Estimated by a model fitted to DFT

{"compound": "crystalline InGaZnO4, with Ga and Zn ordered in rows", "system": "nearest-neighbor pair of Y replacing a Ga atom and substitutional Fe on the Zn sublattice", "method": "ML-HSE06", "remark": "shallow levels aren't counted", "ε(+1/0) − E_V [eV]": 2.15}
{"compound": "zinc-blende GaAs", "space_group": "F-43m", "system": "Ba on Ga's site next to C on As's site", "method": "surrogate HSE06", "remark": "shallow levels aren't counted", "(0/-1) level measured from the valence band maximum [eV]": 0.46}
{"compound": "diamond cubic Si", "system": "vanadium in an interstitial position next to a substitutional Pd atom", "method": "ML-predicted HSE06 hybrid DFT", "remark": "shallow levels aren't counted", "transition level above valence band (+1/0) [eV]": 0.64}
{"compound": "4H-CSi", "space_group": "No. 186", "system": "vanadium replacing Si next to Be in an interstitial position", "method": "ML-HSE06", "remark": "shallow levels aren't counted", "transition level above valence band (+1/-1) [eV]": 2.55}
{"compound": "Hf0.5Zr0.5O2 in hafnia's polar orthorhombic form, with Hf and Zr in alternate (001) planes", "system": "nearest-neighbour configuration of Cd at a site normally held by Zr and a single Ca atom replacing Zr", "method": "ML-HSE06", "remark": "shallow levels aren't counted", "position of the 0/-1 level above the VBM [eV]": 1.03}
{"compound": "zinc-blende AlAs", "system": "nearest-neighbour configuration of substitutional Si on the Al site and an extra Ni atom between lattice sites", "method": "surrogate HSE06", "remark": "shallow levels aren't counted", "+2/+1 level relative to the VBM [eV]": 0.07}
{"compound": "monoclinic Ga2O3", "system": "1NN complex of B at a site normally held by Ga with an extra Ga atom between lattice sites", "method": "estimated HSE06", "remark": "shallow levels aren't counted", "(+3/+1) level measured from the valence band maximum [eV]": 3.38}
{"compound": "wurtzite GaN", "system": "lithium replacing a gallium atom next to yttrium substituting for gallium", "method": "estimated HSE06", "remark": "shallow levels aren't counted", "energy of the -1/-2 transition above the valence band top [eV]": 1.25}
{"compound": "hafnon (HfSiO4)", "system": "scandium in place of one silicon atom beside a Cl_O substitution", "method": "ML-estimated HSE06", "remark": "shallow levels aren't counted", "+3/+2 charge-state transition energy above the VBM [eV]": 0.37}
{"compound": "hexagonal lanthanum(III) oxide", "system": "pair made of vanadium at an interstitial site and potassium at an interstitial site", "method": "estimated HSE06", "remark": "shallow levels aren't counted", "(+1/0) donor level above the valence band [eV]": 4.47}
{"compound": "monoclinic HfO2", "space_group": "P21/c", "system": "Al in place of one Hf atom next to substitutional Fe on the Hf sublattice", "method": "ML-estimated HSE06", "remark": "shallow levels aren't counted", "-2/-3 level relative to the VBM [eV]": 3.57}
{"compound": "Si2N2O", "space_group": "Cmc21", "system": "P on Si's site next to Ti on Si's site", "method": "surrogate HSE06", "remark": "shallow levels aren't counted", "0/-1 charge-state transition energy above the VBM [eV]": 5.12}
{"compound": "zinc-blende InP", "space_group": "F-43m", "system": "In vacancy beside substitutional F on the P sublattice", "method": "ML-estimated HSE06", "remark": "shallow levels aren't counted", "position of the 0/-1 level above the VBM [eV]": 0.65}
{"compound": "α-quartz SiO2", "system": "single Y atom replacing Si immediately neighbouring the K interstitial", "method": "estimated HSE06", "remark": "shallow levels aren't counted", "ε(+1/0) referenced to the valence band edge [eV]": 1.34}
{"compound": "rutile TiO2", "system": "nearest-neighbor pair of a Sr_Ti substitution and In substituting for Ti", "method": "surrogate HSE06", "remark": "shallow levels aren't counted", "thermodynamic +1/0 level above the valence band [eV]": 0.34}
{"compound": "diamond", "system": "Fe interstitial next to a single Fe interstitial", "method": "ML-estimated HSE06", "remark": "shallow levels aren't counted", "+1/0 level relative to the VBM [eV]": 3.18}
{"compound": "wurtzite AlN", "system": "C on Al's site next to a vacancy of N", "method": "ML-predicted HSE06", "remark": "shallow levels aren't counted", "ε(+2/+1) − E_V [eV]": 2.88}
{"compound": "bixbyite In2O3", "system": "N on O's site next to Y on In's site", "method": "ML-predicted HSE06", "remark": "shallow levels aren't counted", "+2/+1 ionization level above the VBM [eV]": 1.59}
{"compound": "CuAu-I ordered InGaAs2", "system": "F substituting for As in the first coordination shell of Al occupying one In site, an ordered alloy", "method": "ML-predicted HSE06", "remark": "shallow levels aren't counted", "+2/0 level, VBM-referenced [eV]": 0.46}
{"compound": "bixbyite Y2O3", "system": "N_O-Sb_Y pair", "method": "ML-predicted HSE06", "remark": "shallow levels aren't counted", "E(+5/+4) − E_VBM [eV]": 0.75}
{"compound": "β-Si3N4", "system": "Na on the Si sublattice directly beside the N_i defect", "method": "ML-predicted HSE06", "remark": "shallow levels aren't counted", "transition level above valence band (-4/-6) [eV]": 4.87}
{"compound": "monoclinic ZrO2", "system": "Li on Zr's site next to Sr on Zr's site", "method": "surrogate HSE06", "remark": "shallow levels aren't counted", "-3/-5 ionization level above the VBM [eV]": 2.55}
{"compound": "wurtzite ZnO", "space_group": "P63mc", "system": "nearest-neighbour configuration of a single Cu interstitial and interstitial H", "method": "ML-predicted HSE06", "remark": "shallow levels aren't counted", "location of ε(+3/+2) above the valence band edge [eV]": 0.33}
{"compound": "α-Al2O3", "system": "F on O's site next to interstitial Cu", "method": "ML-estimated HSE06", "remark": "shallow levels aren't counted", "(+4/+3) level measured from the valence band maximum [eV]": 0.36}
{"compound": "2H-WSe2", "space_group": "P63/mmc", "system": "substitutional P on the Se site and one P atom in place of a host Se atom side by side", "method": "estimated HSE06", "remark": "shallow levels aren't counted", "transition level for -1/-2 relative to the VBM [eV]": 0.53}
{"compound": "zinc-blende ZnS", "system": "first-neighbour pair formed by Te occupying one S site and H at an interstitial site", "method": "estimated HSE06", "remark": "shallow levels aren't counted", "+1/-1 level relative to the VBM [eV]": 2.22}